Estimated by a model fitted to DFT

| crystal | space group | case | functional | result |
|---|---|---|---|---|
| bixbyite In2O3 | Ia-3 | Cl_O-O_In pair | ML-estimated HSE06 | binding energy of the complex formed via Cl_O(+1) + O_In(0) → Cl_O–O_In(+1) 1.3 eV |
| 4H-SiC | P63mc | nearest-neighbor pair of Zn substituting for Si and substitutional Cl on the C sublattice | ML-estimated HSE06 | binding energy in the neutral charge state 6.41 eV |
| zinc-blende ZnS | - | B on Zn's site next to Sn on Zn's site | estimated HSE06 | charge-neutral pair binding energy 0.65 eV |
| wurtzite AlN | P63mc | single Fe atom replacing Al with C substituting for N as its nearest neighbour | surrogate HSE06 | energy lowering upon pairing, C_N(-1) + Fe_Al(-1) → C_N–Fe_Al(-2) -0.71 eV |
| β-Ga2O3 | - | nearest-neighbor pair of Zr at a Ga site and Se on the O site | estimated HSE06 | binding energy in the neutral charge state -0.38 eV |
| cubic Sc2O3 | Ia-3 | extra Cl atom between lattice sites immediately neighbouring Mg at a site normally held by Sc | estimated HSE06 | binding energy (attraction positive) for Mg_Sc(0) + Cl_i(+1) → Mg_Sc–Cl_i(+1) 0.98 eV |
| hexagonal GaN | - | Mo_Ga-Mn_i pair | surrogate HSE06 | binding energy for Mo_Ga(+2) + Mn_i(+2) → Mo_Ga–Mn_i(+4) -1.36 eV |
| monoclinic HfO2 | - | C_Hf-Si_Hf complex | estimated HSE06 | binding energy (positive if they attract) (C_Hf(+1) + Si_Hf(+1) → C_Hf–Si_Hf(+2)) 1.21 eV |
| diamond-cubic Ge | Fd-3m | N on Ge's site next to interstitial Ge | ML-estimated HSE06 | energy released by the reaction N_Ge(-1) + Ge_i(0) → N_Ge–Ge_i(-1) 2.46 eV |
| Hf0.5Zr0.5O2 in hafnia's polar orthorhombic form, with Hf and Zr in alternate (001) planes | - | single Hf atom replacing O paired with the O monovacancy at nearest-neighbour distance | ML-estimated HSE06 | stabilization energy of the pair in Hf_O(0) + v_O(+1) → Hf_O–v_O(+1) 1.46 eV |
| zinc-blende GaAs | - | complex of Zn substituting for Ga and P substituting for As at nearest-neighbour separation | ML-estimated HSE06 | binding energy when E_F lies at the valence band's top 0.06 eV |
| corundum (Al2O3) | - | C on Al's site next to interstitial Na | ML-HSE06 | energy released by the reaction C_Al(-3) + Na_i(+1) → C_Al–Na_i(-2) 2.54 eV |
| diamond cubic Si | - | interstitial Cr atom directly beside Se at a site normally held by Si | ML-predicted HSE06 | pair binding energy (Se_Si(0) + Cr_i(0) → Se_Si–Cr_i(0)) 0.98 eV |
| rutile SnO2 | - | complex of sulfur at an oxygen site and the oxygen vacancy | ML-HSE06 | stabilization energy of the pair in S_O(0) + v_O(0) → S_O–v_O(0) 0.32 eV |
| monoclinic ZrO2 | - | N on O's site next to interstitial Li | ML-predicted HSE06 | reaction energy gain for N_O(+4) + Li_i(+1) → N_O–Li_i(+5) -0.31 eV |
| zinc-blende GaP | - | nearest-neighbor pair of Ta in place of one Ga atom and Al in place of one Ga atom | ML-predicted HSE06 | binding energy (attraction positive) for Al_Ga(0) + Ta_Ga(+2) → Al_Ga–Ta_Ga(+2) -0.03 eV |
| α-quartz SiO2 | - | C at a site normally held by O next to the Cd_Si substitutional defect | ML-predicted HSE06 | binding energy (positive if they attract) (C_O(0) + Cd_Si(-2) → C_O–Cd_Si(-2)) 0.08 eV |
| bulk 2H-WSe2 | - | complex of one Ti atom in place of a host W atom and Si substituting for W at nearest-neighbour separation | surrogate HSE06 | binding energy (positive if they attract) (between neutral defects) 0.13 eV |
| beta-Si3N4 | P63/m | La-on-Si substitution next to a single B atom replacing Si | ML-predicted HSE06 | Fermi-level-dependent binding energy at the valence band's top 1.51 eV |
| sphalerite-type CdTe | - | 1NN complex of the Be-on-Cd substitution with Be substituting for Cd | ML-estimated HSE06 | defect-pair binding energy for Be_Cd(0) + Be_Cd(0) → Be_Cd–Be_Cd(0) -0.02 eV |
| zinc-blende ZnSe | - | vacancy of Zn next to interstitial Cu | surrogate HSE06 | complex binding energy with E_F at the conduction band's bottom 1.36 eV |
| wurtzite BeO | - | complex of germanium replacing a beryllium atom and a nitrogen interstitial | ML-estimated HSE06 | complex binding energy, Ge_Be(0) + N_i(-1) → Ge_Be–N_i(-1) 1.67 eV |
| 2H-MoS2 | P63/mmc | C_i-K_i pair | ML-estimated HSE06 | energy gain upon C_i(-1) + K_i(+1) + e⁻ → C_i–K_i(-1) 0.83 eV |
| diamond | - | Bi_C substitutional defect in the first coordination shell of the H_i defect | estimated HSE06 | pair binding energy at total charge -1 0.9 eV |